Estimated by a model fitted to DFT

We ran ML-HSE on an I atom occupying an O lattice site adjacent to an Y atom occupying a Zr lattice site in baddeleyite (zirconium dioxide) and found that its E_bind (I_{O}[+1] + Y_{Zr}[-1] -> (I_{O}-Y_{Zr})[0], positive = bound) is 0.52 eV.

When interstitial H next to interstitial Mn in diamond cubic Si (space group Fd-3m) is calculated with surrogate HSE, the E_bind (H_{i}[-1] + Mn_{i}[+1] -> (H_{i}-Mn_{i})[0], positive = bound) is 1.9 eV.

When a Sc atom occupying a Ga lattice site adjacent to a Zr atom occupying a Ga lattice site in monoclinic gallium(III) oxide is calculated with estimated HSE, the E_bind (Fermi energy at the conduction band edge, positive = bound) is 0.08 eV.

When an In atom occupying a Si lattice site adjacent to interstitial O in 4H-silicon carbide is calculated with ML-predicted HSE, the E_bind (In_{Si}[-1] + O_{i}[-2] -> (In_{Si}-O_{i})[-3], positive = bound) is -0.71 eV.

When a Zn atom occupying an Al lattice site adjacent to interstitial Co in aluminum nitride (AlN) is calculated with ML-predicted HSE, the E_bind (neutral defects, positive = bound) is 4.59 eV.

We ran ML-HSE on a Nb atom occupying an Al lattice site adjacent to interstitial F in α-aluminum oxide (space group No. 167) and found that its E_bind (Nb_{Al}[+2] + F_{i}[0] -> (Nb_{Al}-F_{i})[+2], positive = bound) is 0.27 eV.

We ran surrogate HSE on a Sc atom occupying a Ga lattice site adjacent to a Si atom occupying an As lattice site in gallium(III) arsenide (GaAs) and found that its E_bind (Sc_{Ga}[0] + Si_{As}[-1] -> (Sc_{Ga}-Si_{As})[-1], positive = bound) is -0.11 eV.

When an As atom occupying an In lattice site adjacent to a F atom occupying a P lattice site in indium(III) phosphide (InP) is calculated with ML-predicted HSE, the E_bind (Fermi energy at mid-gap, positive = bound) is 1.28 eV.

When an Ag atom occupying a B lattice site adjacent to a Si atom occupying a B lattice site in cubic boron nitride is calculated with estimated HSE, the E_bind (neutral defects, positive = bound) is 5.24 eV.

When interstitial H adjacent to a Si interstitial in zinc-blende SiGe (space group No. 216) (chemically ordered alloy) is calculated with surrogate HSE, the E_bind (neutral defects, positive = bound) is 2 eV.

When a Be atom occupying a Ga lattice site adjacent to a Ga interstitial in gallium(III) nitride (GaN) is calculated with ML-predicted HSE, the E_bind (Be_{Ga}[-1] + Ga_{i}[+3] -> (Be_{Ga}-Ga_{i})[+2], positive = bound) is 4.18 eV.

When a Ge atom occupying a Si lattice site adjacent to interstitial C in alpha-quartz silicon dioxide (space group No. 154) is calculated with ML-predicted HSE, the E_bind (neutral defects, positive = bound) is 0.55 eV.

We ran ML-estimated HSE on a F atom occupying an O lattice site adjacent to interstitial Na in baddeleyite-type hafnia and found that its E_bind (F_{O}[+1] + Na_{i}[-1] -> (F_{O}-Na_{i})[0], positive = bound) is 0.69 eV.

We ran ML-estimated HSE on C on O's site next to Lu on Sc's site in cubic Sc2O3 (space group Ia-3) and found that its E_bind (C_{O}[0] + Lu_{Sc}[0] -> (C_{O}-Lu_{Sc})[0], positive = bound) is 0.08 eV.

We ran ML-predicted HSE on a Sb atom occupying an Al lattice site adjacent to a Sc atom occupying a La lattice site in rhombohedral LAO and found that its E_bind (Sb_{Al}[+2] + Sc_{La}[0] -> (Sb_{Al}-Sc_{La})[+2], positive = bound) is 0.23 eV.

We ran estimated HSE on an In atom occupying an Y lattice site adjacent to the Y vacancy in cubic yttria (space group No. 206) and found that its E_bind (In_{Y}[0] + V_{Y}[+1] -> (In_{Y}-V_{Y})[+1], positive = bound) is 0.55 eV.

When a Fe atom occupying a Ga lattice site adjacent to interstitial Cl in gallium antimonide (GaSb) is calculated with ML-HSE, the E_bind (Fe_{Ga}[-1] + Cl_{i}[-1] -> (Fe_{Ga}-Cl_{i})[-2], positive = bound) is 0.01 eV.

We ran ML-predicted HSE on Ba on Si's site next to a vacancy of Si in ZrSiO4 (space group I41/amd) and found that its E_bind (neutral defects, positive = bound) is 3.07 eV.

We ran ML-estimated HSE on an As atom occupying a N lattice site adjacent to interstitial Na in beta-silicon nitride (space group No. 176) and found that its E_bind (Fermi energy at the conduction band edge, positive = bound) is 0.96 eV.

We ran surrogate HSE on Br on S's site next to F on S's site in 2H-WS2 (space group P63/mmc) and found that its E_bind (Br_{S}[+1] + F_{S}[0] -> (Br_{S}-F_{S})[+1], positive = bound) is 0.17 eV.

When a N atom occupying an O lattice site adjacent to a Re atom occupying an In lattice site in IGZO (InGaZnO4) (space group No. 10) (chemically ordered alloy) is calculated with ML-estimated HSE, the E_bind (Fermi energy at mid-gap, positive = bound) is 1.31 eV.

When a S atom occupying an O lattice site adjacent to a Ta atom occupying a Ge lattice site in hexagonal germania is calculated with ML-predicted HSE, the E_bind (S_{O}[+2] + Ta_{Ge}[+1] + h⁺ -> (S_{O}-Ta_{Ge})[+4], positive = bound) is -0.9 eV.

When a Sc atom occupying a Hf lattice site adjacent to the O vacancy in hafnon (hafnium orthosilicate) is calculated with ML-estimated HSE, the E_bind (Sc_{Hf}[-1] + V_{O}[-2] -> (Sc_{Hf}-V_{O})[-3], positive = bound) is -0.75 eV.

When an Al atom occupying a Ga lattice site adjacent to interstitial vanadium in gallium(III) phosphide (GaP) is calculated with ML-HSE, the E_bind (Al_{Ga}[0] + vanadium_{i}[+2] -> (Al_{Ga}-vanadium_{i})[+2], positive = bound) is 0.08 eV.